Estimates for ideal, clean interfaces

Crystal; Theory; Remark; Ideal work of separation [J/m2]
I4/mmm VNi3(112) on P6/mmm LaGa2(0001); ML-predicted r²SCAN+rVV10; -; 3.8
Fm-3m LuS(100) on P-1 CaGe2O5(010); ML-predicted r²SCAN+rVV10; this method failed a lab check: work of separation; 1.2
HfTe₂(0001) on VNi₃(001); ML-predicted r²SCAN+rVV10; -; 1.5
AlNbO₄(001) on SnSe(100) [Pnma]; ML-predicted r²SCAN+rVV10; -; 0.3
NdZn(100) on BaCu₂O₂(001); ML-predicted r²SCAN+rVV10; this method failed a lab check: work of separation; 2.5
TiB₂(0001) on TiO₂(101) [I4₁/amd]; ML-predicted r²SCAN+rVV10; this method failed a lab check: work of separation; 3.3
TiAl(101)/SrF₂(111) interface; ML-predicted r²SCAN+rVV10; this method failed a lab check: a work of adhesion's change between two substrates; 0.5
P6/mmm BaAg5(11-21) on P21/c MoO2(10-1); ML-predicted r²SCAN+rVV10; -; 1.3
Ta₃S₂(010) on TaO₂(101); ML-predicted r²SCAN+rVV10; -; 0.7
rhombohedral LaAlO₃(011̄2) on La₄Ti₃O₁₂(101̄4); ML-predicted r²SCAN+rVV10; -; 2.4
LiBr(100) on NaMgF₃(101); ML-predicted r²SCAN+rVV10; -; 0.7
BaMoO₃(100) on ThTe(111); ML-predicted r²SCAN+rVV10; -; 2.7
TiTe₂(0001) on hexagonal Co(0001); ML-predicted r²SCAN+rVV10; -; 1.2
Bi₃Se₄(0001) on NbTe₂(201̄); ML-predicted r²SCAN+rVV10; -; 0.3
hexagonal Co(101̄0) on BaNb₄O₆(001); ML-predicted r²SCAN+rVV10; -; 2.1
ErAs(100) on Sr₃BiN(110); ML-predicted r²SCAN+rVV10; this method failed a lab check: work of separation; 0.6
SnS₂(0001) on ZnO₂H₂(010); ML-predicted r²SCAN+rVV10; -; 0.3
LaZn(111) on TiAl₃(101); ML-predicted r²SCAN+rVV10; -; 2.8
MnPt(101) on Sr₃V₂O₈(0001); ML-predicted r²SCAN+rVV10; this method failed a lab check: work of separation; 1
hexagonal MoTe₂(0001) on trigonal La₂O₃(0001); ML-predicted r²SCAN+rVV10; -; 0.3
Fm-3m ScSb(100) on P6/mmm NdGa2(10-12); ML-predicted r²SCAN+rVV10; -; 1.5
Hf(0001)/V-terminated V₃Si(111) interface; ML-predicted r²SCAN+rVV10; this method has passed no lab check, and failed one on pairs that react; 4.1
YCu₅(101̄0) on BeO(101̄0); ML-predicted r²SCAN+rVV10; this method failed a lab check: work of separation; 1.2
Sr₂Ge(100) on GaF₃(011̄2); ML-predicted r²SCAN+rVV10; -; 1.1
P42/mnm MgF2(100) on F-43m BeSe(110); ML-predicted r²SCAN+rVV10; -; 0.9
LaNi₂(100) on LaGa₂(0001); ML-predicted r²SCAN+rVV10; -; 2.7
Ta₂N(112̄1̄) on BaZrO₃(110); ML-predicted r²SCAN+rVV10; this method failed a lab check: work of separation; 1.9